Predictions of a model fitted to DFT for known or invented materials (not calculations).

| Formula | Method | Remark | Result |
|---|---|---|---|
| Hg0.5Zn0.3125Mg0.1875S/GaAs on InP(001) | ML-HSE06+SOC | this method failed a lab check | valence band offset of Hg₀.₅Zn₀.₃₁₂₅Mg₀.₁₈₇₅S with respect to GaAs -1.10 eV |
| interface of Ga₀.₅₆₂₅Al₀.₄₃₇₅Sb with Al₀.₃₇₅In₀.₆₂₅P on a (001) GaAs substrate | ML-HSE06+SOC | this method failed a lab check | valence band offset of Al₀.₄₃₇₅Ga₀.₅₆₂₅Sb with respect to In₀.₆₂₅Al₀.₃₇₅P 1.56 eV |
| Si0.71875Ge0.21875Sn0.0625/Si on Ge(001) | ML-HSE06+SOC | this method failed a lab check | valence band offset of Si₀.₇₁₈₇₅Ge₀.₂₁₈₇₅Sn₀.₀₆₂₅ with respect to Si 0.15 eV |
| Al0.625Ga0.375N/Al0.375In0.625N on ZnO(0001) | ML-HSE06+SOC | this method failed a lab check | valence band offset of Al₀.₆₂₅Ga₀.₃₇₅N with respect to Al₀.₃₇₅In₀.₆₂₅N -0.54 eV |
| interface of In₀.₈₁₂₅Ga₀.₁₈₇₅As₀.₆₈₇₅P₀.₃₁₂₅ with GaSb₀.₁₈₇₅As₀.₈₁₂₅ on a (001) GaAs substrate | ML-HSE06+SOC | this method failed a lab check | valence band offset of In₀.₈₁₂₅Ga₀.₁₈₇₅As₀.₆₈₇₅P₀.₃₁₂₅ with respect to GaAs₀.₈₁₂₅Sb₀.₁₈₇₅ -0.17 eV |
| interface of InP₀.₉₃₇₅As₀.₀₆₂₅ with AlSb₀.₁₂₅As₀.₈₇₅ on a (001) InP substrate | ML-HSE06+SOC | this method failed a lab check | valence band offset of InAs₀.₀₆₂₅P₀.₉₃₇₅ with respect to AlAs₀.₈₇₅Sb₀.₁₂₅ -0.17 eV |
| interface of InP with GaSb₀.₅P₀.₅ on a (001) ZnSe substrate | ML-HSE06+SOC | this method failed a lab check | valence band offset of InP with respect to GaP₀.₅Sb₀.₅ -0.69 eV |
| interface of AlAs with In₀.₁₈₇₅Al₀.₁₈₇₅Ga₀.₆₂₅As₀.₇₅Sb₀.₂₅ on a (001) GaAs substrate | ML-HSE06+SOC | this method failed a lab check | valence band offset of AlAs with respect to In₀.₁₈₇₅Al₀.₁₈₇₅Ga₀.₆₂₅As₀.₇₅Sb₀.₂₅ -0.96 eV |
| interface of Ga₀.₆₂₅In₀.₃₇₅As with GaP₀.₁₈₇₅As₀.₈₁₂₅ on a (001) In₀.₀₆₂₅Al₀.₉₃₇₅As substrate | ML-HSE06+SOC | this method failed a lab check | valence band offset of In₀.₃₇₅Ga₀.₆₂₅As with respect to GaAs₀.₈₁₂₅P₀.₁₈₇₅ 0.14 eV |
| interface of In₀.₀₆₂₅Al₀.₉₃₇₅As₀.₅₆₂₅P₀.₄₃₇₅ with GaP₀.₅As₀.₅ on a (001) GaP substrate | ML-HSE06+SOC | this method failed a lab check | valence band offset of In₀.₀₆₂₅Al₀.₉₃₇₅As₀.₅₆₂₅P₀.₄₃₇₅ with respect to GaAs₀.₅P₀.₅ -0.47 eV |
| interface of InP₀.₃₇₅As₀.₆₂₅ with Al₀.₁₂₅In₀.₈₇₅As on a (110) InP substrate | ML-HSE06+SOC | this method failed a lab check | valence band offset of InAs₀.₆₂₅P₀.₃₇₅ with respect to In₀.₈₇₅Al₀.₁₂₅As -0.10 eV |
| interface of In₀.₃₁₂₅Ga₀.₆₈₇₅As₀.₇₅P₀.₂₅ with Ga₀.₈₇₅Al₀.₁₂₅P on a (001) Al₀.₅₆₂₅Ga₀.₄₃₇₅P substrate | ML-HSE06+SOC | this method failed a lab check | valence band offset of In₀.₃₁₂₅Ga₀.₆₈₇₅As₀.₇₅P₀.₂₅ with respect to Al₀.₁₂₅Ga₀.₈₇₅P 0.77 eV |
| interface of AlAs with In₀.₁₈₇₅Al₀.₈₁₂₅As₀.₃₇₅P₀.₃₁₂₅Sb₀.₃₁₂₅ on a (001) GaSb substrate | ML-HSE06+SOC | this method failed a lab check | valence band offset of AlAs with respect to In₀.₁₈₇₅Al₀.₈₁₂₅As₀.₃₇₅P₀.₃₁₂₅Sb₀.₃₁₂₅ -0.22 eV |
| interface of InP₀.₆₂₅As₀.₃₇₅ with AlP on a (110) In₀.₆₈₇₅Al₀.₃₁₂₅As substrate | ML-HSE06+SOC | this method failed a lab check | valence band offset of InAs₀.₃₇₅P₀.₆₂₅ with respect to AlP 0.34 eV |
| interface of Hg₀.₃₁₂₅Mg₀.₆₈₇₅Se₀.₁₂₅Te₀.₈₇₅ with CdTe on a (001) CdTe substrate | ML-HSE06+SOC | this method failed a lab check | valence band offset of Hg₀.₃₁₂₅Mg₀.₆₈₇₅Se₀.₁₂₅Te₀.₈₇₅ with respect to CdTe -0.24 eV |
| interface of Al₀.₅In₀.₅As with In₀.₆₂₅Ga₀.₃₇₅As₀.₁₈₇₅P₀.₈₁₂₅ on a (001) In₀.₃₁₂₅Ga₀.₆₈₇₅Sb substrate | ML-HSE06+SOC | this method failed a lab check | valence band offset of In₀.₅Al₀.₅As with respect to In₀.₆₂₅Ga₀.₃₇₅As₀.₁₈₇₅P₀.₈₁₂₅ -0.09 eV |